Estimates, from a fitted model

ML-estimated melting point [K]
Ba0.7Hg0.3Se is 1420
FeK2F2S6 is 656
BrO3 is 335
SmCrTeO5 is 1763
MgSmK4Cl9 is 916
LiAlS2 is 1498
SnCdAg2S4 is 1163
SrCa5Zn3Si3N10 is 1792
Cu8In9Tm26 is 1244
Ag2Ti is 1330
PCl5 (phosphorus pentachloride) is 252
RhCrGe is 1473
Bi0.95Ge0.05 is 510
Gd3NdN4 is 2427
HgY2S4 is 1672
NdSb2 is 1488
Ce5Br8 (space group C2/m) is 1238
K3SrCu7F14 is 900
BaC10 is 2373
LaK3Cl6 is 939
Rb1.9Cs0.1TeBr6 is 971
GdCs3Br6 is 1006
ordered K0.5Rb0.5I is 861
SeBi2 is 813